Surrogate-model predictions

TiAl(101) on ReB2(10−10) (rhenium diboride structure) by ML-predicted r2SCAN+rVV10 (remark: this method has passed no lab check, and failed one on pairs that react) → interfacial work of separation 5.3 J/m²
Ta2O5 (110)/Ca (111) interface by ML-predicted r2SCAN+rVV10 (remark: this method failed a lab check: a work of adhesion's change between two substrates) → interfacial work of separation 2.1 J/m²
P-6m2 LiPd(10-10) on Ccce AuSn4(001) by ML-predicted r2SCAN+rVV10 → interfacial work of separation 2.3 J/m²
CoGa3 (001) (P4_2/mnm) covered by YCu5 (0001) (P6/mmm) by ML-predicted r2SCAN+rVV10 → interfacial work of separation 2.9 J/m²
CoSn2 (101) (I4/mcm) covered by TaN (10-10) (P-62m) by ML-predicted r2SCAN+rVV10 → interfacial work of separation 2.6 J/m²
AgCoO2 (0001) (P6_3/mmc) covered by Ta5Ge3 (101) (I4/mcm) by ML-predicted r2SCAN+rVV10 (remark: this method failed a lab check: work of separation) → interfacial work of separation 2.7 J/m²
Fm-3m Al(110) on P63/mmc CrSb(10-10) by ML-predicted r2SCAN+rVV10 → interfacial work of separation 1.7 J/m²
Pm-3m PrMg(100) on Pnma Fe3C(110) by ML-predicted r2SCAN+rVV10 → interfacial work of separation 2.8 J/m²
NbAu2 (10-11) (P6/mmm) covered by Mo3Ga (110) (Pm-3n) by ML-predicted r2SCAN+rVV10 → interfacial work of separation 4.1 J/m²
P63/mmc La(0001) on F-43m TbNiSb(110) by ML-predicted r2SCAN+rVV10 (remark: this method failed a lab check: work of separation) → interfacial work of separation 2.2 J/m²
In(101) on OsO2(110) (rutile structure) by ML-predicted r2SCAN+rVV10 (remark: this method has passed no lab check, and failed one on pairs that react) → interfacial work of separation 1.7 J/m²
Ba2Bi2O5 (100) (P2_1/c) covered by FePt (101) (P4/mmm) by ML-predicted r2SCAN+rVV10 (remark: this method failed a lab check: work of separation) → interfacial work of separation 1.4 J/m²
HfZrO4 (101) (P-1) [baddeleyite (-101)] covered by Pt2Si3 (0001) (P6_3/mmc) by ML-predicted r2SCAN+rVV10 (remark: this method failed a lab check: work of separation) → interfacial work of separation 1.7 J/m²
ZrC (100) (Fm-3m) covered by NbGa3 (112) (I4/mmm) by ML-predicted r2SCAN+rVV10 → interfacial work of separation 2.2 J/m²
Pm-3m YPt3(110) on P63/mmc Co(10-10) by ML-predicted r2SCAN+rVV10 → interfacial work of separation 4.2 J/m²
Mo (100) (Im-3m) covered by Ag2F (01-11) (P-3m1) by ML-predicted r2SCAN+rVV10 → interfacial work of separation 3 J/m²
P6/mmm YCo5(0001) on P63/mmc Ti(0001) by ML-predicted r2SCAN+rVV10 → interfacial work of separation 5.3 J/m²
HfS2 (0001) (P-3m1) covered by Co2Si (001) (Pnma) by ML-predicted r2SCAN+rVV10 (remark: this method failed a lab check: work of separation) → interfacial work of separation 1 J/m²
Mo (111) (Im-3m) covered by TaB2 (0001) (P6/mmm) by ML-predicted r2SCAN+rVV10 → interfacial work of separation 5 J/m²